Estimates for ideal, clean interfaces

ML-estimated r2SCAN+rVV10 gives the zircon-type terbium arsenate (100)/zircon-type yttrium orthovanadate (100) interface a work of separation of 1.6 J/m².
ML-estimated r2SCAN+rVV10 gives R-3m Pt3Te4(0001) on P4/nmm PbBrF(001) (remark: this method failed a lab check: work of separation) a work of separation of 0.2 J/m².
ML-estimated r2SCAN+rVV10 predicts that the fcc silver(110)/cubic potassium hexachlorostannate (110) interface (remark: this method failed a lab check: work of separation) has a work of separation of 0.8 J/m².
ML-estimated r2SCAN+rVV10 gives a film of silver(111) on yttrium monosilicide (010) (CrB structure) (remark: this method has passed no lab check, and failed one on pairs that react) a work of separation of 1.8 J/m².
ML-estimated r2SCAN+rVV10 gives the tetragonal calcium hydride iodide (001)/cubic potassium tantalate (100) interface a work of separation of 0.2 J/m².
ML-estimated r2SCAN+rVV10 predicts that the tetragonal Mo3B2(110)/tetragonal Ta3B2(110) interface has a work of separation of 7.8 J/m².
ML-estimated r2SCAN+rVV10 gives the tetragonal PdHg(111)/cubic SrMg(100) interface a work of separation of 2.8 J/m².
ML-estimated r2SCAN+rVV10 gives P4/mmm TiAlN2(001) [rock salt (100)] on P4/mmm TaRu(101) a work of separation of 3.9 J/m².